Surrogate-model predictions

- 4H-SiC, Zn-on-Si substitution adjacent to the N_i defect: ML-predicted HSE06 Fermi-level-dependent binding energy at mid-gap 1.21 eV
- cuprite Cu2O, complex of Ba substituting for Cu and the P_O substitutional defect at nearest-neighbour separation: estimated HSE06 charge-neutral pair binding energy 1.97 eV
- diamond cubic Si, Pt_Si-Mn_i complex: surrogate HSE06 energy gain upon Pt_Si(-1) + Mn_i(+1) → Pt_Si–Mn_i(0) 1.45 eV
- Si2N2O (Cmc21), first-neighbour pair formed by the P_O substitutional defect and Fe occupying one Si site: surrogate HSE06 complex binding energy with E_F at the conduction band's bottom -1.07 eV
- zinc-blende GaAs (F-43m), Li_Ga-Li_Ga pair: ML-predicted HSE06 binding energy (positive if they attract) (Fermi level at the valence band's top) 0.83 eV
- bulk 2H-MoS2, Y on the Mo sublattice with N at a site normally held by S as its nearest neighbour: surrogate HSE06 binding energy (Fermi level at the conduction band's bottom) -0.55 eV
- monoclinic HfO2, Fe on Hf's site next to Se on O's site: surrogate HSE06 pair binding energy at total charge +6 1.64 eV
- diamond, nearest-neighbor pair of palladium on the carbon site and arsenic at a carbon site: ML-estimated HSE06 binding energy evaluated at mid-gap 1.39 eV
- bixbyite In2O3, Ge on In's site next to S on O's site: ML-predicted HSE06 association energy for Ge_In(+1) + S_O(0) → Ge_In–S_O(+1) 0.36 eV
- rock-salt MgO, substitutional Hf on the Mg site adjacent to a single K interstitial: surrogate HSE06 binding energy of the pair in charge state +2 -0.32 eV
- rutile GeO2 (P42/mnm), complex of Ga at a Ge site and a Ni_Ge substitution: ML-estimated HSE06 binding energy of the complex formed via Ga_Ge(-1) + Ni_Ge(-1) → Ga_Ge–Ni_Ge(-2) -0.29 eV
- zinc-blende InP, In vacancy next to an extra, interstitial Ni atom: ML-HSE06 reaction energy gain for v_In(-2) + Ni_i(0) → v_In–Ni_i(-2) 1.54 eV